Surrogate-model predictions

cubic TmAu (111) covered by cubic YPd3 (111); ML-r2SCAN+rVV10; work of separation 2.8 J/m²
cubic lanthanum hafnate (110) covered by hexagonal V2GaC (0001); ML-r2SCAN+rVV10 (remark: this method failed a lab check: work of separation); work of separation 1.4 J/m²